Predictions of a model fitted to DFT for real and hypothetical materials.

crystal  space group  method  opaque-surface solar absorptance α_sol [%]
ZrCu2Ge2  I4/mmm  ML-r²SCAN  42.3
LaPd4RhAl2  R-3m, rhombohedral  ML-r²SCAN  37.5
InCuMo2Rh4  I-4, tetragonal  ML-r²SCAN  36.0
W6AuAl2  P2/m  ML-r²SCAN  42.6
LaYTe6  Amm2, orthorhombic  ML-r2SCAN+rVV10  40.0
Hf4CoPd5Au8  P3_121, trigonal  ML-r²SCAN  46.0
Au2PdAlSe4  I-42m, tetragonal  ML-r²SCAN  61.9
V2Au3In  Pm, monoclinic  ML-r²SCAN  42.5
Y3Ta4Nb6B21  C222, orthorhombic  ML-r²SCAN  43.4
Cr2PtGa  P4/mmm, tetragonal  ML-r²SCAN  46.1
Mg6AgAu5  Immm  ML-r²SCAN  15.3
Sr2Pd3Ca2As  Immm, orthorhombic  ML-r²SCAN  54.4
TiIr4Zn3  I4/mmm, tetragonal  ML-r²SCAN  42.6
Mo2FeAuC  P4/mmm  ML-r²SCAN  40.6
Ir6ZnSn  Amm2, orthorhombic  ML-r²SCAN  34.8
Sr5Ca6Ga3Sn9Pt12  Cmm2, orthorhombic  ML-r²SCAN  44.5
W3CS  Cmcm, orthorhombic  ML-r²SCAN  37.0
Ti4NbNi3Ge2As8  P4_2/n, tetragonal  ML-r²SCAN  44.7
Ti2PdRh  P4/mbm, tetragonal  ML-r²SCAN  40.4
La2ScNi4Sn3  P-4m2, tetragonal  ML-r²SCAN  46.9
Sr2YPt  Fm-3m, cubic  ML-r²SCAN  43.4
AgTe4Se7  Cm, monoclinic  ML-r2SCAN+rVV10  44.8
YIn7  Fm-3m, cubic  ML-r²SCAN  16.9
UAsSe  I4/mmm  ML-r²SCAN  52.9